Learned estimates of DFT results for possibly hypothetical materials:

ML-r2SCAN+rVV10 predicts that Sn(110) (I4<sub>1</sub>/amd) on a TiNiSn(110) (F-43m) substrate (remark: this method failed a lab check) has a work of separation of 2.33 J/m^2. ML-r2SCAN+rVV10 gives Pd<sub>7</sub>Se<sub>2</sub>(10-1) (P2<sub>1</sub>/c) on a BiGaO<sub>3</sub>(001) (Pcca) substrate (remark: this method failed a lab check) a work of separation of 0.98 J/m^2. ML-r2SCAN+rVV10 predicts that In(001) (I4/mmm) on an Al(100) (Fm-3m) substrate (remark: this method failed a lab check) has a work of separation of 1.28 J/m^2. ML-r2SCAN+rVV10 gives Ti<sub>2</sub>AlN(0001) (P6<sub>3</sub>/mmc) on a Te<sub>2</sub>SO<sub>7</sub>(110) (Pmn2<sub>1</sub>) substrate (remark: this method failed a lab check) a work of separation of 4.62 J/m^2. ML-r2SCAN+rVV10 predicts that R-3c InF3(01-12) on Ibam SiS2(100) (remark: this method failed a lab check) has a work of separation of 0.26 J/m^2. ML-r2SCAN+rVV10 gives Fddd TiGe2(001) on P21/c MoO2(010) (remark: this method failed a lab check) a work of separation of 1.93 J/m^2. ML-r2SCAN+rVV10 gives I41/amd NbBO4(110) on C2/m Ga4GeO8(20-1) (remark: this method failed a lab check) a work of separation of 0.78 J/m^2. ML-r2SCAN+rVV10 gives Ag<sub>2</sub>ZnSiS<sub>4</sub>(010) (Pc) on a PrNbO<sub>4</sub>(11-1) (C2/c) substrate (remark: this method failed a lab check) a work of separation of 0.75 J/m^2. ML-r2SCAN+rVV10 predicts that C2/c Cu6Sn5(100) on Pm-3m MgAu(110) (remark: this method failed a lab check) has a work of separation of 1.76 J/m^2. ML-r2SCAN+rVV10 predicts that CrB<sub>4</sub>(101) (Pnnm) on a GaP(111)B (F-43m) substrate (remark: this method failed a lab check) has a work of separation of 2.01 J/m^2. ML-r2SCAN+rVV10 predicts that Pt<sub>2</sub>B(0001) (P6<sub>3</sub>/mmc) on a ZnO(0001)A (P6<sub>3</sub>mc) substrate (remark: this method failed a lab check) has a work of separation of 2.27 J/m^2. ML-r2SCAN+rVV10 predicts that Fm-3m CaF2(110) on Pnna BiNbO4(010) (remark: this method failed a lab check) has a work of separation of 0.65 J/m^2. ML-r2SCAN+rVV10 predicts that TiSe<sub>2</sub>(0001) (P-3m1) on a LaSe(100) (Fm-3m) substrate (remark: this method failed a lab check) has a work of separation of 1.57 J/m^2. ML-r2SCAN+rVV10 predicts that Si(111) (Fd-3m) on a Ga<sub>2</sub>AsP(100) (P-4m2) [zincblende (110)] substrate (remark: this method failed a lab check) has a work of separation of 2.13 J/m^2. ML-r2SCAN+rVV10 gives Rb<sub>2</sub>HgO<sub>2</sub>(101) (I4/mmm) on a BaSnO<sub>3</sub>(100) (Pm-3m) substrate (remark: this method failed a lab check) a work of separation of 1.19 J/m^2. ML-r2SCAN+rVV10 predicts that BN(0001) (P6<sub>3</sub>/mmc) on a SrGa<sub>4</sub>O<sub>7</sub>(100) (C2/c) substrate, coincidence cell 2 (remark: this method failed a lab check) has a work of separation of 0.51 J/m^2.